| Compound | Symmetry | Method | Result |
|---|---|---|---|
| Ba2YCr3O8 | P4/mmm | ML-r²SCAN+U | ħω_p 1.64 eV |
| Cs4Rb2Pb3Br3Cl9 | I-4c2 | ML-r²SCAN+rVV10 | electron effective mass m* 0.43 mₑ |